Calculated results with some random noise added

* zincblende ZnS, N<sub>i</sub> migration, charge state +1, unpaired electrons: 2: approximate r²SCAN (remark: If the spin changes on the way, to 0 unpaired electrons, the barrier in r2SCAN could be as low as 1.32 eV; If the spin changes on the way, to 0 unpaired electrons, the barrier in HSE06 could be as low as 1.35 eV; In r2SCAN, in the smaller cell, this record's own spin lies at only 1.59 eV at the highest saddle of the path with 0 unpaired electrons) 3D migration barrier 1.52 eV
* GaAs [F-43m], C migration by the interstitial mechanism, zinc-blende, charge 0, unpaired electrons: 2: approximate r²SCAN (remark: The search reached its limit of time before it had tried every likely hop, so a lower path is likelier than usual; If the spin changes on the way, to 0 unpaired electrons, the barrier in r2SCAN could be as low as 0.86 eV; If the spin changes on the way, to 0 unpaired electrons, the barrier in HSE06 could be as low as 0.87 eV) 3D migration barrier 1.62 eV
* YOF [R-3m], Zr migration by the interstitial mechanism, rhombohedral, charge +4: approximate r²SCAN (remark: In r2SCAN the search met a form with two or more host atoms on other elements' sites, 3.4 eV under the path's top; The lowest form's or the saddle's largest moves, in the smaller cell and then in HSE06, add up to over 0.8 Å, so HSE06's value is less sure) migration barrier in the (0 0 1) plane 3.39 eV
* wurtzite GaN, Br<sub>i</sub> migration, charge state -1: approximate r²SCAN 3D migration barrier 1.86 eV
* monoclinic ZrO<sub>2</sub>, Na<sub>i</sub> migration, charge state +1: approximate r²SCAN migration barrier in the (-1 0 2) plane 2.6 eV
* rhombohedral LaAlO<sub>3</sub>, H<sub>i</sub> migration, charge state -1: approximate r²SCAN migration barrier in the (0 0 1) plane 0.88 eV
* wurtzite BeO, Cr<sub>i</sub> migration, charge state +3, unpaired electrons: 3: approximate HSE migration barrier in the (0 0 1) plane 2.11 eV
* SiC [F-43m], Mn migration by the interstitial mechanism, 3C, charge +2, unpaired electrons: 5: approximate HSE 3D migration barrier 2.52 eV